Estimates, from a fitted model

Columns: ML-estimated band gap [eV]; ML-estimated shear modulus G [gigapascals]
Al0.9In0.1N (P6_3mc, hexagonal): 4.9 115
Na9Bi13S24: 1.0 21.6
KNbO7Te2: 3.7 27.5
Na2CdGe2S5.8Se0.2: 2.8 12.2
ZnHg(SCAs)4: 2.3 7.9
CoFPbSe3: 1.0 20.4
Sr3N2 (tristrontium dinitride): 1.0 27.1
H3KMn2O6: 1.8 25.7
LiScSe10W4: 0.56 31.7
BeP: 1.3 86
Mn0.09Zn0.91S: 3.5 30.4
Mg0.87Sn0.13O: 5.3 96
CaV2(PS5)2: 1.5 15.9
AsBrNa6S5: 2.7 11.8
Ga1.99Sn0.01O3 (Pna2_1, orthorhombic): 5.0 78
Bi4CCl4 (P6_3, hexagonal): 1.3 7.5
RbInMgSe3: 2.6 11.3
Sn0.2Te0.15Pb0.85Se0.8: 0.13 25.0
TiSn0.94Nb0.06S3: 0.8 20.4
Be0.06Zn0.94O: 3.4 47.2
Cs4O3Zn: 2.8 9.1
Al0.51B0.49N (P6_3mc, hexagonal): 6.3 182
Mn0.9Fe0.1GeN2: 2.6 77
Ba2AsCl: 1.6 16.8